Approximate values: calculated results with some random noise added.

The energy for Si-site substitution in the second atomic layer of Si with respect to the main interfacial site obtained with approximate DFT-r2SCAN for S substituting for Ge or Si at the Si0.75Ge0.25/Si(001) heterointerface (areal density 1.69 × 10¹⁴ cm⁻²) (remark: the alloy is an ordered stand-in) is about 0.1 eV.
Next is the AlSb0.0625As0.9375/GaAs interface (substrate: GaAs(001)), where approximate HSE06+SOC puts the valence band offset (first layer relative to the second layer) at -0.36 eV.
[approximate DFT-r2SCAN] The segregation energy from bulk Si0.5Ge0.5 for S substituting for Ge or Si at the Si0.5Ge0.5/Si(111) heterointerface (areal density 1.95 × 10¹⁴ cm⁻²) (remark: the alloy is an ordered stand-in) is -0.18 eV.
Within the approximate DFT-HSE06 approximation, the (-3/-4) thermodynamic transition level above the valence band edge for the Ca–Ge complex (Ca_Y–Ge_Y) in cubic yttrium(III) oxide (Ia-3, #206) (remark: some electrons of Ca_Y–Ge_Y(-3) may be the host's own; some electrons of Ca_Y–Ge_Y(-4) may be the host's own) takes the value 6.12 eV.
Modelling monolayer PtTe2 on a Sn(100) electrode (remark: this method failed a lab check: a barrier's change between two contacts, against spectra) with approximate r2SCAN+rVV10 with HSE06 band edges, one finds that the p-type Schottky barrier is -0.5 eV.
The approximate r2SCAN+rVV10 with HSE06 band edges prediction for the valence band offset (film relative to the substrate) of triclinic HfZrO4(001) [baddeleyite (001)] covered by tetragonal SnO(001) is 3.26 eV.
[approximate DFT-r2SCAN] The metastable (+2/+1) thermodynamic transition level above the valence band edge for the Sn–H complex (Sn_Ga–H_i) in zinc-blende gallium monoarsenide is 0.82 eV.
Next is Si on Hf's site next to Ti on Hf's site in monoclinic HfO2 (P21/c) (remark: some electrons of Si_Hf–Ti_Hf(-3) may be the host's own; some electrons of Si_Hf(-2) may be the host's own), where approximate DFT-HSE06 puts the pairing energy (energy released on pairing) for Si_Hf[-2] + Ti_Hf[-1] -> (Si_Hf–Ti_Hf)[-3] at -0.32 eV.
